Surrogate-model predictions

We ran ML-r²SCAN+rVV10 on the Ca(110) [Fm-3m]/AlF3(10-14) [R-3c] interface (remark: this method failed a lab check: work of separation) and found that its work of separation is 0.9 J/m².
When a Ru(0001) coating on TaN-terminated Ta2N(−12−11) is calculated with ML-r²SCAN+rVV10 (remark: this method has passed no lab check, and failed one on pairs that react), the work of separation is 5 J/m².
We ran ML-r²SCAN+rVV10 on P6/mmm LaZn5(11-21) on Pm-3m MgPd(110) and found that its work of separation is 2.2 J/m².
When P6/mmm MgB2(10-11) on I4/mmm Gd2BiO2(103) is calculated with ML-r²SCAN+rVV10, the work of separation is 1.7 J/m².
When Pnma CoB(001) on P63/mmc LiNbO2(0001) is calculated with ML-r²SCAN+rVV10 (remark: this method failed a lab check: work of separation), the work of separation is 1.4 J/m².
We ran ML-r²SCAN+rVV10 on the Sn(101) [I41/amd]/TbZn(110) [Pm-3m] interface and found that its work of separation is 1.9 J/m².
We ran ML-r²SCAN+rVV10 on the Al(110) [Fm-3m]/Cr3Si(100) [Pm-3n] interface and found that its work of separation is 3.5 J/m².
We ran ML-r²SCAN+rVV10 on Im-3m Cs(110) on P6/mmm NbB2(10-11) and found that its work of separation is 0.9 J/m².
We ran ML-r²SCAN+rVV10 on the Cu2GeTe3(010) [Imm2]/CuInSe2(110) [I-42d] interface (remark: this method failed a lab check: work of separation) and found that its work of separation is 1 J/m².
We ran ML-r²SCAN+rVV10 on I4/mmm CaO2(001) on Pnma SrZnO2(101) and found that its work of separation is 1 J/m².
When P63/mmc Ru(0001) on P6/mmm Li3N(10-10) is calculated with ML-r²SCAN+rVV10 (remark: this method failed a lab check: work of separation), the work of separation is 1.6 J/m².
We ran ML-r²SCAN+rVV10 on the Ni2In3(01-11) [P-3m1]/PtSb(10-10) [P63/mmc] interface and found that its work of separation is 1.6 J/m².